Estimated by a model fitted to DFT

Crystal  Theory  Remark  Ideal work of separation [J/m2]
tetragonal Hf3Te2(001)/tetragonal Zr3Ge(100)  ML-predicted r²SCAN+rVV10  -  1.4
orthorhombic Cu2SnTe3(121)/cubic YB6(111)  ML-predicted r²SCAN+rVV10  -  0.8
Fd-3m MgCu2(100) on P63/mmc Re(10-11)  ML-predicted r²SCAN+rVV10  -  3.8
Cmcm Fe3Al2Si4(010) on P-4m2 CdZnTe2(112) [zincblende (110)]  ML-predicted r²SCAN+rVV10  this method failed a lab check: work of separation  1.3
cubic TaC(100)/chalcopyrite CuAlTe2(001)  ML-predicted r²SCAN+rVV10  this method failed a lab check: work of separation  0.6
Pbam Y4C5(010) on P63/mcm Ti5Si3(0001)  ML-predicted r²SCAN+rVV10  -  3.9
cubic CoAl(110)/hexagonal MoN(10-10)  ML-predicted r²SCAN+rVV10  -  3.3
cubic CoSi2(110)/orthorhombic PbO(100)  ML-predicted r²SCAN+rVV10  this method failed a lab check: work of separation  0.5
Ni(111) on top of CuAl2-type W2B(101)  ML-predicted r²SCAN+rVV10  this method has passed no lab check, and failed one on pairs that react  5
cubic Ca(111)/cubic RbCl(100)  ML-predicted r²SCAN+rVV10  this method failed a lab check: work of separation  0.2
monoclinic Ni3Sn4(001)/monoclinic Nb6C5(11-1)  ML-predicted r²SCAN+rVV10  -  2.8
tetragonal NbAs(103)/cubic Nb3Ge(100)  ML-predicted r²SCAN+rVV10  -  2.9